# Neural-network predictions for materials that may not exist (not calculations)

Task: estimate the ML-r2SCAN+rVV10 result for ordered Cd0.75Zn0.25Se (P-43m, cubic).
Answer: electron effective mass 0.108 m_0

Task: estimate the ML-DFT-r2SCAN result for Ni6Ir2Ge (R3m, rhombohedral).
Answer: plasma frequency 3.63 eV

Task: estimate the ML-DFT-HSE06 result for a MgGd2BaO5(010) slab (Immm, orthorhombic) (from the bulk band edges).
Answer: valence band maximum below the vacuum level 6.33 eV

Task: estimate the ML-DFT-r2SCAN result for Bi2NiZr6 (P-62m, hexagonal).
Answer: estimated E_gap 0.00 eV